formula; method; remark; ΦBn [eV]
RuO2 (110)–monolayer h-BN interface; ML-r2SCAN+rVV10 with HSE06 band edges; this method failed a lab check; 3.92
NiTe2–monolayer MoSe2 interface; ML-r2SCAN+rVV10 with HSE06 band edges; this method failed a lab check; 0.80
NbN (100)–monolayer MoTe2 interface; ML-r2SCAN+rVV10 with HSE06 band edges; this method failed a lab check; 0.32
Td-WTe2–monolayer α-In2Se3 (tetrahedral In down) interface; ML-r2SCAN+rVV10 with HSE06 band edges; this method failed a lab check; 0.74
ZrSiS–monolayer ZrS3 interface; ML-r2SCAN+rVV10 with HSE06 band edges; this method failed a lab check; 0.24
ZrC (100)–monolayer GaTe interface; ML-r2SCAN+rVV10 with HSE06 band edges; this method failed a lab check; 0.49
AuAl2 (111)–monolayer SnS interface; ML-r2SCAN+rVV10 with HSE06 band edges; this method failed a lab check; 0.85
Td-MoTe2–monolayer MoSe2 interface; ML-r2SCAN+rVV10 with HSE06 band edges; this method failed a lab check; 0.94